Surrogate-model predictions

Al2O3 (R-3c), Se migration by the interstitial mechanism, corundum, charge 0 | ML-predicted r2SCAN meta-GGA | migration barrier: 1.56 eV
AlN (P6$_{3}$mc, hexagonal), interstitial hafnium ($\mathrm{Hf_{i}}$) diffusion, wurtzite, +4 charge state | surrogate r2SCAN meta-GGA | migration barrier: 1.93 eV
Si (Fd$\bar{3}$m, cubic), interstitial indium ($\mathrm{In_{i}}$) diffusion, diamond-cubic, +3 charge state | ML-r2SCAN meta-GGA | migration barrier: 1.19 eV
TiO$_{2}$ (P4$_{2}$/mnm, tetragonal), interstitial palladium ($\mathrm{Pd_{i}}$) diffusion, rutile, +4 charge state | ML-predicted r2SCAN meta-GGA | migration barrier: 1.56 eV
ZrO2 (P42/nmc), C migration by the vacancy mechanism, tetragonal, on O's site, paired with a vacancy of O, charge 0 | ML-r2SCAN meta-GGA | migration barrier: 1.81 eV
SiC (F$\bar{4}$3m, cubic), silicon-vacancy-assisted migration of silicon-site calcium, 3C, +2 charge state | ML-r2SCAN meta-GGA | migration barrier: 4.97 eV
BN (P63/mmc), Cr migration by the interstitial mechanism, hexagonal, charge +3 | ML-r2SCAN meta-GGA | migration barrier: 0.92 eV
SiO$_{2}$ (P3$_{2}$21, trigonal), oxygen-vacancy-assisted migration of oxygen-site phosphorus, α-quartz, +1 charge state | ML-r2SCAN meta-GGA | migration barrier: 3.9 eV
TaN (P$\bar{6}$m2, hexagonal), tantalum-vacancy-assisted migration of tantalum-site oxygen, WC-type | ML-predicted r2SCAN meta-GGA | migration barrier: 4.12 eV
Y2O3 (Ia-3), S migration by the vacancy mechanism, bixbyite, on O's site, paired with a vacancy of O, charge -2 | ML-predicted HSE06 hybrid DFT | migration barrier: 3.22 eV
Si$_{3}$N$_{4}$ (P6$_{3}$/m, hexagonal), interstitial niobium ($\mathrm{Nb_{i}}$) diffusion, β-phase, neutral | surrogate r2SCAN meta-GGA | migration barrier: 0.9 eV
Cu2O (Pn-3m), N migration by the interstitial mechanism, cuprite, charge +3 | ML-predicted HSE06 hybrid DFT | migration barrier: 1.07 eV
TiSi$_{2}$ (Fddd, orthorhombic), silicon-vacancy-assisted migration of silicon-site platinum, C54 | estimated r2SCAN meta-GGA | migration barrier: 1.32 eV
BeO (P63mc), Pt migration by the interstitial mechanism, wurtzite, charge 0 | estimated HSE06 hybrid DFT | migration barrier: 0.99 eV
CaF$_{2}$ (Fm$\bar{3}$m, cubic), fluorine-vacancy-assisted migration of fluorine-site arsenic, fluorite-type, +1 charge state | ML-predicted r2SCAN meta-GGA | migration barrier: 2 eV
CdTe (F$\bar{4}$3m, cubic), interstitial manganese ($\mathrm{Mn_{i}}$) diffusion, zinc-blende, +2 charge state | ML-estimated r2SCAN meta-GGA | migration barrier: 0.56 eV